A fitted model's guesses for possibly hypothetical materials.

Task: estimate the ML-HSE06 hybrid DFT result for Bi2Se5Si [P-1, triclinic].
Answer: predicted E_gap 1.5 eV

Task: estimate the ML-HSE06 with spin–orbit coupling result for the MgS0.4375Te0.5625/Hg0.25Cd0.25Mg0.5S0.4375Se0.5625 heterojunction, pseudomorphic on Zn0.375Cd0.625Se(001) (remark: this method failed a lab check).
Answer: band offset CBM(second layer) − CBM(first layer) -1.3 eV

Task: estimate the ML-HSE06 hybrid DFT result for a Fe-on-Mg substitution (Fe_Mg) in MgAl2S4 (magnesium thioaluminate) [Pnma, orthorhombic] (remark: further charges may be stable).
Answer: acceptor ionization energy (0/-) 3.5 eV

Task: estimate the ML-r2SCAN meta-GGA result for VGaSi3Pt [I41/amd].
Answer: heat of formation -0.4 eV atom⁻¹